ML-r2SCAN meta-GGA gives Zr3TaSi9Pb3C7 in Amm2 a lowest bulk plasmon energy of 17.5 eV.